Estimated by a model fitted to DFT

The first-neighbour pair formed by an extra H atom between lattice sites and a single F atom replacing S in cubic ZnS was studied in ML-estimated HSE06, where its binding energy of the complex formed via F_S(+1) + H_i(+1) → F_S–H_i(+2) equals 0.18 eV.
Nb replacing a Ga atom beside a F_N substitution in hexagonal GaN was studied in estimated HSE06, where its binding energy of the +4 complex equals -1.85 eV.
A carbon atom occupying a sulfur site next to substitutional selenium on the sulfur sublattice in tungstenite (WS2) (P63/mmc) was studied in surrogate HSE06, where its complex binding energy, C_S(-2) + Se_S(0) → C_S–Se_S(-2) equals 0.05 eV.
Within ML-estimated HSE06, In on Be's site next to interstitial Li in wurtzite BeO (P63mc) is found to have a binding energy (Fermi level at the conduction band's bottom) of 1.12 eV.
Within ML-estimated HSE06, Nb on Hf's site next to interstitial N in HfSiO4 (I41/amd) is found to have a binding energy with pair and constituents neutral of 1.92 eV.
The Hf vacancy in the first coordination shell of the Te-on-O substitution in monoclinic HfO2 was studied in surrogate HSE06, where its fixed-charge binding energy (q = +4) equals 8.21 eV.
The nearest-neighbour pair of one F atom in an interstitial position and a single Si vacancy in α-quartz SiO2 was studied in ML-HSE06, where its neutral complex dissociation energy equals 2.23 eV.
Within ML-estimated HSE06, the B_C-Na_C pair in 3C-SiC (F-43m) is found to have a binding energy of the +2 complex of 1.56 eV.
Within ML-predicted HSE06, a Fe interstitial beside Lu in place of one Ga atom in beta-Ga2O3 (C2/m) is found to have a binding energy of the pair in charge state +2 of 0.06 eV.
Be on Ti's site next to a vacancy of O in rutile TiO2 was studied in ML-HSE06, where its energy released by the reaction Be_Ti(0) + v_O(+2) → Be_Ti–v_O(+2) equals 0.86 eV.
Sc on Ga's site next to a vacancy of Ga in zinc-blende GaAs was studied in ML-HSE06, where its reaction energy gain for Sc_Ga(0) + v_Ga(0) → Sc_Ga–v_Ga(0) equals 0.14 eV.
Within estimated HSE06, an empty O lattice site immediately neighbouring one Na atom in place of a host Ge atom in rutile GeO2 is found to have a binding energy (positive if they attract) (Na_Ge(0) + v_O(+2) → Na_Ge–v_O(+2)) of 1.57 eV.